crystal	functional	electron barrier [eV]
Ir(001)/BeAl2O4(100) stack	ML-r2SCAN+rVV10 with HSE06 band edges	5.4
Ir(001)/CaWO4(001) stack	ML-r2SCAN+rVV10 with HSE06 band edges	1.8
RuAl(110) on SrHfO3(001) (orthorhombic perovskite structure)	ML-r2SCAN+rVV10 with HSE06 band edges	2.1
Cd(0001)/CeO2(110) stack	ML-r2SCAN+rVV10 with HSE06 band edges	0.9
Cu3Au(111)/SnO2(100) stack	ML-r2SCAN+rVV10 with HSE06 band edges	-0.3
Cr(110)/BaF2(111) stack	ML-r2SCAN+rVV10 with HSE06 band edges	2.4
CuAu(101)/LiYF4(101) stack	ML-r2SCAN+rVV10 with HSE06 band edges	4.5
Cu(111) on Hf-ended SrHfO3(101) (orthorhombic perovskite structure)	ML-r2SCAN+rVV10 with HSE06 band edges	2.7
Ti(0001)/Li3PO4(010) stack	ML-r2SCAN+rVV10 with HSE06 band edges	3.0
Pt3Sn(111)/polar orthorhombic hafnia-structured HfO2(100) stack	ML-r2SCAN+rVV10 with HSE06 band edges	2.3
Rh(111)/Ta2O5(111) stack	ML-r2SCAN+rVV10 with HSE06 band edges	1.5
Os(0001)/NaF(001) stack	ML-r2SCAN+rVV10 with HSE06 band edges	4.8
Pb(001)/MgWO4(−111) stack	ML-r2SCAN+rVV10 with HSE06 band edges	0.4
Ni(001)/KCl(110) stack	ML-r2SCAN+rVV10 with HSE06 band edges	2.3
Pb(111) on NaTaO3(001) (orthorhombic perovskite structure)	ML-r2SCAN+rVV10 with HSE06 band edges	0.1
Cu3Au(111)/SrHfO3(001) stack	ML-r2SCAN+rVV10 with HSE06 band edges	2.3
CuPd(110)/SrMoO4(112) stack	ML-r2SCAN+rVV10 with HSE06 band edges	1.4
Re(0001)/ThO2(111) stack	ML-r2SCAN+rVV10 with HSE06 band edges	2.3
Pt3Sn(111)/ZnGa2O4(001) stack	ML-r2SCAN+rVV10 with HSE06 band edges	1.5
Zr(0001)/Nb2O5(100) stack	ML-r2SCAN+rVV10 with HSE06 band edges	0.4
Ru(0001) on BaO-ended BaZrO3(001) (cubic perovskite structure)	ML-r2SCAN+rVV10 with HSE06 band edges	2.1
Ir(111)/Sc2Si2O7(111) stack	ML-r2SCAN+rVV10 with HSE06 band edges	2.7
Co(0001)/CaWO4(001) stack	ML-r2SCAN+rVV10 with HSE06 band edges	1.4
CuZn(110) on BaO(110) (rock salt structure)	ML-r2SCAN+rVV10 with HSE06 band edges	0.8